Machine-learning estimates, not calculations

compound & symmetry & system & theory & remark & result \\
\hline
Se1 Zn1 & F-43m, No. 216 & palladium hopping between interstitial positions, zinc-blende, q=0 & estimated HSE & - & migration barrier 0.49 eV \\
cubic BAs & - & complex formed by boron-site niobium and boron-site beryllium & ML-predicted HSE & shallow levels aren't counted & (0/-1) acceptor level above the valence band 1.53 eV \\
corundum (Al$_{2}$O$_{3}$) & - & complex formed by a carbon interstitial and aluminum-site zinc & ML-HSE & - & E$_{b}$ (n-type limit, E$_{F}$ = E$_{c}$, energy released on pairing) -0.4 eV \\
C & Fd-3m & S on C's site next to interstitial vanadium (V, which isn't a vacancy) & estimated HSE & shallow levels aren't counted & (+2/+1) double donor level above the valence band 1.29 eV \\
Ga1 In1 O4 Zn1 & P2/m, No. 10 & complex formed by zinc-site strontium and zinc-site magnesium, long-range-ordered alloy & ML-estimated HSE & - & E$_{b}$ (($\mathrm{Mg_{Zn}}$-$\mathrm{Sr_{Zn}}$)$^{•}$ formed from $\mathrm{Mg_{Zn}}^{×}$ + $\mathrm{Sr_{Zn}}^{•}$, energy released on pairing) 0.06 eV \\
zinc-blende GaAs & F-43m & C on As's site next to interstitial F & surrogate HSE & shallow levels aren't counted & (0/-2) transition level above the valence band 0.76 eV \\
zinc-blende CdTe & F-43m & Cl on Te's site next to N on Te's site & surrogate HSE & - & E$_{b}$ (p-type limit, E$_{F}$ = E$_{v}$, energy released on pairing) 0.34 eV \\
CuAu-I ordered InGaAs2 & P-4m2 & Mn on Ga's site next to Te on As's site, an ordered alloy & ML-predicted HSE & - & E$_{b}$ (($\mathrm{Mn_{Ga}}$-$\mathrm{Te_{As}}$)$^{×}$ formed from $\mathrm{Mn_{Ga}}$′ + $\mathrm{Te_{As}}^{•}$, energy released on pairing) 0.54 eV \\